1. glassy B$_{0.93}$Si$_{0.07}$O$_{1.535}$: ML-r2SCAN+rVV10 (remark: a learned potential made the glass) mass density 2.05 g cm⁻³
2. glassy SiTaO$_{x}$N$_{y}$ (Si:Ta = 70:30, O:N = 50:50): ML-r2SCAN+rVV10 (remark: a learned potential made the glass) mass density 4.92 g cm⁻³
3. melt-quenched amorphous B$_{19}$Fe$_{27}$Si$_{14}$Ta$_{40}$: ML-DFT-r2SCAN (remark: a learned potential made the glass) mass density 11.83 g cm⁻³
4. amorphous Sn88Ti12 oxide: ML-r2SCAN+rVV10 (remark: a learned potential made the glass) mass density 6.29 g cm⁻³
5. melt-quenched amorphous Si$_{7}$Ti$_{34}$W$_{59}$: ML-DFT-r2SCAN (remark: a learned potential made the glass) mass density 13.08 g cm⁻³
6. amorphous Zr58Ti26Al16 oxide: ML-r2SCAN+rVV10 (remark: a learned potential made the glass) mass density 4.82 g cm⁻³
7. amorphous Ta70Ge13Si9W8 oxide: ML-r2SCAN+rVV10 (remark: a learned potential made the glass) mass density 6.41 g cm⁻³
8. glassy W$_{0.64}$Ge$_{0.29}$Si$_{0.07}$O$_{2.64}$: ML-r2SCAN+rVV10 (remark: a learned potential made the glass) mass density 4.79 g cm⁻³